* Ni2YP2 in #129: ML-r2SCAN, quasi-harmonic to first order α_V/3 at 300 K (r2SCAN) 12.7 ×10⁻⁶ K⁻¹
* GaV10Sb6 in #162: ML-r2SCAN plasma frequency 1.47 eV
* amorphous Sn70In20Zr10 oxide: ML-r2SCAN+rVV10 (remark: a learned potential made the glass) modulus of elasticity 126 GPa
* non-crystalline Ag0.05Te0.08Se0.87: ML-r2SCAN with HSE06's shift (remark: a learned potential made the glass; this method failed a lab check) estimated optical gap E_opt from Tauc extrapolation 0.98 eV
* Nb4Zr3Ba6O22 in #14, oxygen vacancy, at the allowed chemical potentials that minimize its formation energy: ML-r2SCAN with HSE06 band edges (remark: further charges may be stable) defect formation energy at mid-gap -2.10 eV
* PbPdS3 in #12, (20-1) surface plane: ML-r2SCAN ionisation energy 5.13 eV
* a-Fe0.61Nb0.07Ge0.02B0.3: ML-r2SCAN (remark: a learned potential made the glass) E_form -0.04 eV atom⁻¹
* AlZn6CuTe2S6 in #8: ML-r2SCAN effective hole mass 0.89 m0
* P-62m Pt2Ge(10-10) on Im-3m Cr(110): ML-r2SCAN+rVV10 (remark: this method failed a lab check) work of separation (WoS) 4.27 J m-2
* Nb2Se9 in #2, selenium-site silicon, at the allowed chemical potentials that minimize its formation energy: ML-r2SCAN+rVV10 with HSE06 band edges (remark: further charges may be stable) defect formation energy at mid-gap 2.23 eV
* LaSeF(10-10) covered by VB(001): ML-r2SCAN+rVV10 (remark: this method failed a lab check) work of separation (WoS) 1.21 J m-2
* Ti in #194, Si at infinite dilution: ML-r2SCAN solution energy referenced to the solute's elemental chemical potential -1.37 eV